Estimates from a network trained on simulations for known or invented materials:

formula	space group	system	theory	remark	ε(+/0) − E_v [eV]
SnO2 (tin dioxide)	Pbcn, no. 60	H in an interstitial position	ML-r²SCAN with HSE06 band edges	further charges may be stable	3.11
ErVO4 (erbium orthovanadate)	I41/a, no. 88	antisite vanadium on the Er sublattice	ML-r²SCAN with HSE06 band edges	further charges may be stable; 4f levels left out	2.01
TbCuN2	R-3m, no. 166	native Cu interstitial	ML-DD-RSH-CAM	further charges may be stable; 4f levels left out	1.56
C6H14N4	C2/c	N on H's site	ML-HSE	further charges may be stable	0.64
LiHfS2F	P21/m, no. 11	vacant F site	ML-DD-RSH-CAM	further charges may be stable	3.23
MgS	Fm-3m	Ni on Mg's site	ML-HSE	further charges may be stable	0.13
Tb2Y3Pb2Se3F13	P21, no. 4	antisite Se on the F sublattice	ML-r²SCAN with HSE06 band edges	further charges may be stable; 4f levels left out	0.84
SbO(AsO4)	P212121	Te on Sb's site	ML-HSE	further charges may be stable	3.41
Zr3Ge2O10	I41/a, no. 88	antisite Ge on the Zr sublattice	ML-HSE	further charges may be stable	0.80
MgZnTe2	R3m, no. 160	native Mg interstitial	ML-HSE	further charges may be stable	2.17
AlGa3N4	P-43m, no. 215	Ag replacing Al	ML-HSE	further charges may be stable	0.69
In3BAs4	P-43m	Al on B's site	ML-r²SCAN+rVV10 with HSE06 band edges	further charges may be stable	0.01
CuHgSBr	Pmma	interstitial Br	ML-r²SCAN+rVV10 with HSE06 band edges	further charges may be stable	0.53
In2WO6	Pca21, no. 29	native O interstitial	ML-HSE	further charges may be stable	1.54
KZn2(BO3)F2	R32	F vacancy	ML-r²SCAN with HSE06 band edges	further charges may be stable	4.31
Y2S3 (yttrium(III) sulfide)	I41/amd, no. 141	native Y interstitial	ML-HSE	further charges may be stable	2.49
RaSnS3	Pnma	Cl on S's site	ML-r²SCAN+rVV10 with HSE06 band edges	further charges may be stable	1.67
Ca2MgN2	I4/mmm, no. 139	vacant N site	ML-HSE	further charges may be stable	1.52
Th2SiSnO8	P-1, no. 2	native O interstitial	ML-r²SCAN with HSE06 band edges	further charges may be stable	1.13
Hf2N2S	Immm	F on S's site	ML-DD-RSH-CAM	further charges may be stable	2.84
YMo2SbO9	C2/c, no. 15	C replacing O	ML-HSE	further charges may be stable	2.65
Y2W3O12	Pba2	Zr on Y's site	ML-r²SCAN with HSE06 band edges	further charges may be stable	4.66
RhSbTe	P213	Sb vacancy	ML-HSE	further charges may be stable	0.44
Sr2V3O9	Cc, no. 9	Cl replacing O	ML-r²SCAN with HSE06 band edges	further charges may be stable	1.72